Estimates, from a fitted model

Each compound, then its ML-estimated band gap [electron volts]
Zr₀.₂₅Si₀.₇₅S₂ is 2.6
EuHgGeO4 is 2.7
CsDyGeS₄ is 3.2
SrAg₂O₂ is 2.8
Al₀.₂Ga₀.₈P₃O₉ is 7.4
Cs₂AgBiI₀.₉₁Br₅.₀₉ is 2.2
Zn2Ta4O11 is 3.8
Ga₀.₂In₀.₈P is 1.6
Cr₀.₀₃In₁.₉₇GeTe₃ is 0.68
Lu₂Te₃ (P3̄1c) is 1.3
La₃CoAlS₇ (P6₃) is 1.8
Bi₈Rb₂Se₃ is 0.42
BaAg₂SiS₄ is 2.4
Cd0.61Mg0.39Se is 2.6
Rb₂ZrCl₄I₂ is 2.9
Zn(BiO₂)₂ is 2.5
Y₂ZrS₅ is 1.7
LaMgAsO is 1.9
Rb₂Na₂GeS₄ is 3.3
CS₁.₃O₀.₇ (Cmce) is 5.1
La₃Cr(BrO₂)₃ is 2.3
Pb₀.₉₆Sn₀.₀₄S (Pnma) is 0.62
K₂Hg₃O₄ is 2.5
Y₂EuO₄ is 2.7
Ag₃Sb₀.₈As₀.₂S₃ is 2.0
Sr4MgTi2SO12 is 3.2
K₂AgSiS₄ is 2.9
MgSi2NiO6 is 5.2
Ag₃TaSe₄ is 2.3
Cd₂Ag₆Pd₃I₁₉Br₃ is 1.4
TlSbP₂Se₆ is 1.7
Bi₀.₄₆Sb₁.₅₄Se₂.₇₈S₀.₂₂ is 1.0